Estimates, from a fitted model

Columns: ML-estimated volume per atom V₀ [Å³/atom]; ML-estimated Debye temperature Θ_D [K]
Y2AlGe2: 21, 350
tungsten chromium silicide (W2Cr3Si3) (Ibam): 12.9, 539
Er-Zn-Au compound Er2Zn2Au5: 18.6, 187
rubidium sodium oxide (RbNaO) (I-4m2): 18.9, 262
FeGe3O3Te: 18.3, 263
Sr3Cr2Ge3O12: 12.6, 510
Cd2SiS4: 23, 248
Sc6RhTe1.9Se0.1: 22, 261
Mo3CsI3Cl4: 32, 121
ScW2: 18.1, 318
WCeIO4: 17.9, 249
La-Zn-Ga compound LaZn2Ga2: 19.8, 328
lanthanum erbium selenide (LaErSe3): 26, 229
strontium holmium rhenium oxide (Sr3HoRe2O9): 13.5, 407
Lu1.5Eu4.5Pb8SF32: 15.2, 244
Cs2Cd2TePbSe4: 34, 140